Estimated by a model fitted to DFT

SiC in F-43m, Cd migration by the vacancy mechanism, 3C, on C's site, paired with a vacancy of C, charge 0
functional: ML-DFT (r2SCAN)
migration barrier: 5.72 eV